At the ML-r2SCAN+rVV10 level, LaZrAlOx glass (La:Zr:Al = 49:32:19) (remark: a learned potential made the glass) shows a formation energy per atom of -3.65 eV per atom. According to ML-r2SCAN+rVV10, amorphous Si42B28Al16Sr14 oxynitride with 40% N (remark: a learned potential made the glass) has a formation energy per atom of -2.18 eV per atom. According to ML-r²SCAN, glassy Fe–Zr–B (75 at.% Fe, 7 at.% Zr and 18 at.% B) (remark: a learned potential made the glass) has a formation energy per atom of 0.01 eV per atom. At the ML-r²SCAN level, amorphous Fe65B31Ga4 (remark: a learned potential made the glass) shows a formation energy per atom of -0.02 eV per atom. According to ML-r2SCAN+rVV10, SiC glass (atomic ratio Si:C = 92:8, density 2.608 g/cm³) (remark: a learned potential made the glass) has a formation energy per atom of 0.27 eV per atom. According to ML-r2SCAN+rVV10, amorphous Si79Ba15Nb6 oxynitride with 14% N (remark: a learned potential made the glass) has a formation energy per atom of -2.74 eV per atom. According to ML-r²SCAN, glassy Cu–Ca–B (76 at.% Cu, 18 at.% Ca and 6 at.% B) (remark: a learned potential made the glass) has a formation energy per atom of 0.01 eV per atom. At the ML-r2SCAN+rVV10 level, LaTiSiOx glass (La:Ti:Si = 52:35:13) (remark: a learned potential made the glass) shows a formation energy per atom of -3.57 eV per atom. At the ML-r2SCAN+rVV10 level, amorphous Y66Hf20Al14 oxide (remark: a learned potential made the glass) shows a formation energy per atom of -3.75 eV per atom. At the ML-r2SCAN+rVV10 level, Al–As–S glass (20 at.% Al, 3 at.% As and 77 at.% S) (remark: a learned potential made the glass) shows a formation energy per atom of -0.38 eV per atom. At the ML-r2SCAN+rVV10 level, Sn-In-Ga-O glass (cation ratio Sn:In:Ga = 51:30:19) (remark: a learned potential made the glass) shows a formation energy per atom of -1.80 eV per atom. At the ML-r2SCAN+rVV10 level, amorphous La60Ba40 oxide (remark: a learned potential made the glass) shows a formation energy per atom of -3.33 eV per atom. According to ML-r2SCAN+rVV10, amorphous C55Zn42In3 oxide (remark: a learned potential made the glass) has a formation energy per atom of -1.96 eV per atom. According to ML-r2SCAN+rVV10, HfScSiOx glass (Hf:Sc:Si = 46:34:20) (remark: a learned potential made the glass) has a formation energy per atom of -3.60 eV per atom. At the ML-r2SCAN+rVV10 level, B-Pb-O-N glass (cation ratio B:Pb = 51:49, N/(N+O) = 0.06) (remark: a learned potential made the glass) shows a formation energy per atom of -1.95 eV per atom. At the ML-r2SCAN+rVV10 level, amorphous La38Sr34Y28 oxide (remark: a learned potential made the glass) shows a formation energy per atom of -3.46 eV per atom. At the ML-r2SCAN+rVV10 level, Ga–As–Te–S glass (7 at.% Ga, 13 at.% As, 64 at.% Te and 16 at.% S) (remark: a learned potential made the glass) shows a formation energy per atom of -0.01 eV per atom. According to ML-r2SCAN+rVV10, amorphous Si42Ga38Ni20 oxide (remark: a learned potential made the glass) has a formation energy per atom of -2.41 eV per atom. According to ML-r2SCAN+rVV10, Ge–P–Se glass (12 at.% Ge, 27 at.% P and 61 at.% Se) (remark: a learned potential made the glass) has a formation energy per atom of -0.06 eV per atom. According to ML-r2SCAN+rVV10, amorphous Si54B37C9 oxynitride with 6% N (remark: a learned potential made the glass) has a formation energy per atom of -2.63 eV per atom. According to ML-r2SCAN+rVV10, Ge–Si–Sb–S glass (45 at.% Ge, 9 at.% Si, 17 at.% Sb and 29 at.% S) (remark: a learned potential made the glass) has a formation energy per atom of -0.09 eV per atom. At the ML-r²SCAN level, glassy Ti–Fe–B (79 at.% Ti, 9 at.% Fe and 12 at.% B) (remark: a learned potential made the glass) shows a formation energy per atom of -0.05 eV per atom. According to ML-r2SCAN+rVV10, Ti-Si-O-N glass (cation ratio Ti:Si = 56:44, N/(N+O) = 0.25) (remark: a learned potential made the glass) has a formation energy per atom of -2.63 eV per atom. According to ML-r2SCAN+rVV10, TaMgOx glass (Ta:Mg = 57:43) (remark: a learned potential made the glass) has a formation energy per atom of -3.04 eV per atom.